Approximate values from a learned model for real and hypothetical materials.

When Ta(110) on Sn-ended Zr2SnC(0001) (211 MAX structure) is calculated with ML-r²SCAN+rVV10 (remark: this method failed a lab check), the work of separation (WoS) is 3.55 J m-2.
When CaTiO₃(100) with a Ti(0001) overlayer is calculated with ML-r²SCAN+rVV10 (remark: this method failed a lab check), the work of separation (WoS) is 2.76 J m-2.